Estimates for ideal, clean interfaces

When a CaZnF$_4$(001)/AgTcO$_4$(001) stack is calculated with estimated r2SCAN+rVV10, the work of separation per unit area is 0.8 J/m2.
When a CaAg(111)/In(101) stack is calculated with estimated r2SCAN+rVV10, the work of separation per unit area is 1.5 J/m2.
We ran estimated r2SCAN+rVV10 on a Sr(0001)/RuGa$_2$(001) stack (remark: this method failed a lab check: work of separation) and found that its work of separation per unit area is 2.13 J/m2.
We ran estimated r2SCAN+rVV10 on a SrHg(110)/CuBr(110) stack (remark: this method failed a lab check: work of separation) and found that its work of separation per unit area is 1.28 J/m2.
We ran estimated r2SCAN+rVV10 on a Pt$_3$Ge$_2$(001)/HfTe$_3$(001) stack and found that its work of separation per unit area is 0.6 J/m2.
When a Te$_2$O$_5$(001)/SnS$_2$(0001) stack is calculated with estimated r2SCAN+rVV10, the work of separation per unit area is 0.18 J/m2.
When a LaPb$_3$(110)/Zr$_2$InN(0001) stack is calculated with estimated r2SCAN+rVV10, the work of separation per unit area is 2.48 J/m2.
When the Ca(111)/anti-CdI2-structured Ta$_2$C(01−11) interface is calculated with estimated r2SCAN+rVV10 (remark: this method has passed no lab check, and failed one on pairs that react), the interface separation energy is 2.02 J/m2.
We ran estimated r2SCAN+rVV10 on a NdCd(110)/MgTiO$_3$(01-12) stack (remark: this method failed a lab check: work of separation) and found that its work of separation per unit area is 1.41 J/m2.
When a TaB$_2$(0001)/InSb(111)A stack is calculated with estimated r2SCAN+rVV10 (remark: this method failed a lab check: work of separation), the work of separation per unit area is 2.9 J/m2.
When P63/mmc SrCuAs(10-10) on Fd-3m ZnCr2O4(100) is calculated with estimated r2SCAN+rVV10, the work of separation per unit area is 2.16 J/m2.
We ran estimated r2SCAN+rVV10 on a Ni$_3$Se$_2$(10-11)/BaCu$_2$S$_2$(100) stack (remark: this method failed a lab check: work of separation) and found that its work of separation per unit area is 0.94 J/m2.